A fitted model's guesses for materials that may not exist (not first-principles results):

## SbCrO3 (R3c)
ML-r2SCAN+U results
shear elastic modulus: 64 GPa

## CaH2P2O7 (C2/c), Mg on Ca's site, in the growth that favours it most
ML-r2SCAN with HSE06 band edges results
remark: further charges may be stable
defect formation energy at mid-gap: 0.41 eV

## hexagonal Ti2AuC (No. 194), neutral vacant C site, C-rich
ML-r2SCANh results
ΔE_f: 3.07 eV

## two-layer TiOTe slab
ML-r2SCAN+rVV10 results
remark: this method failed a lab check
interlayer separation energy: 0.328 J/m2

## PdCoO2(01−11)/Cu(001) interface
ML-r2SCAN+rVV10 results
remark: this method failed a lab check
work of separation (WoS): 2.32 J/m2

## BaCd2SnGeTe3P5 (I-4), carriers: electrons
ML-HSE06 with spin-orbit coupling where it matters, over all directions results
electron effective mass m*: 0.67 m_e

## orthorhombic BaMgF4(010) grown on cubic Ge(100)
ML-r2SCAN+rVV10 results
remark: this method failed a lab check
work of interfacial separation: 0.40 J/m2

## monoclinic MnV2(PO4)2 (001) (No. 14), from the bulk band edges
ML-r2SCAN+U results
valence band maximum below the vacuum level: 5.02 eV

## In0.25Al0.75P/Al0.25Ga0.75As on AlAs(001)
ML-HSE06 + spin-orbit coupling results
remark: this method failed a lab check
valence band step from the second layer to the first layer: -0.68 eV

## monoclinic Nd2U3Al7CuO24 (No. 14)
ML-r²SCAN results
remark: 4f levels left out
predicted band gap E_g: 1.05 eV

## interface between largely disordered Re3Y and amorphous Al2O3
ML-r²SCAN results
remark: a learned potential made the glass
W_sep (unrelaxed): 3.87 J/m2

## interface between BiNi and amorphous HfO2
ML-r²SCAN results
remark: a learned potential made the glass
W_sep (unrelaxed): 0.11 J/m2

## tetragonal Ac2ON (100) (No. 141)
ML-r²SCAN results
work function φ: 2.25 eV

## monoclinic Ra2WO5 (10-1) (No. 5), from the bulk band edges
ML-HSE06 results
valence band maximum below the vacuum level: 5.62 eV

## amorphous Si63Ba28Al9 oxynitride with 16% N
ML-r2SCAN with HSE06's shift results
remark: a learned potential made the glass; this method failed a lab check
predicted Tauc band gap: 5.37 eV

## a-Si-Al-Hf-O-N (cation ratio Si:Al:Hf = 49:35:16, N/(N+O) = 0.18)
ML-r2SCAN with HSE06's shift results
remark: a learned potential made the glass; this method failed a lab check
predicted Tauc band gap: 5.02 eV

## Na3Th3Cu9As6P2 (P-3m1)
ML-r2SCANh results
formation energy: -0.74 eV/atom

## orthorhombic Mg2Rh3Al (No. 65)
ML-r²SCAN results
plasma frequency ω_p: 6.24 eV

## Mg-ended KMgF3(001)/CuZn(110) interface
ML-r2SCAN+rVV10 results
remark: this method failed a lab check
work of separation (WoS): 0.43 J/m2

## Li2AuTaTe4 (P-42m), Li migration by the vacancy mechanism, path: the easiest
ML-HSE06 on a learned potential's paths results
E_m: 0.61 eV

## hexagonal TaGe2(0001) grown on orthorhombic NiSi(011)
ML-r2SCAN+rVV10 results
remark: this method failed a lab check
work of interfacial separation: 2.93 J/m2

## Sb (Pm-3n), dilute In solute
ML-r²SCAN results
enthalpy of dissolution of the solute from its elemental form: 0.09 eV

## tetragonal Li2InGaTe4 (No. 82), antisite Ga on the In sublattice, in the growth that favours it most
ML-r2SCAN+rVV10 with HSE06 band edges results
remark: further charges may be stable
defect formation energy at mid-gap: 0.00 eV

## kesterite Cu2ZnGeTe4, Al substituting for Ge
ML-r2SCAN+rVV10 with HSE06 band edges results
remark: further charges may be stable
(−/0) level relative to the valence band maximum: 0.02 eV

## orthorhombic Sr4AsBr5 (No. 71)
ML-r2SCAN+rVV10 results
formation energy: -2.23 eV/atom

## cubic AuSb3 (No. 204)
ML-r2SCAN+rVV10 results
plasma frequency ω_p: 5.38 eV

## BeGa6GeSe8 (F-43m), (110) surface
ML-r²SCAN results
valence band maximum below the vacuum level: 5.55 eV

## rhombohedral ZnSnO3 (No. 161), S substituting for O
ML-HSE06 results
remark: further charges may be stable
(0/+) level relative to the valence band maximum: 1.17 eV

## amorphous La52Al31Nb17 oxide
ML-r2SCAN+rVV10 results
remark: a learned potential made the glass
material density: 5.28 g/cm³

## tetragonal KRe4S3 (No. 123)
ML-PBEsol results
electron-phonon resistivity at 300 K: 71 μΩ-cm

## tetragonal ZrCu2N (103) (No. 141)
ML-r²SCAN results
surface energy per unit area: 1.62 J/m2

## cubic Ni(PO3)2 (100) (No. 205)
ML-r2SCAN+U+rVV10 results
surface energy per unit area: 0.95 J/m2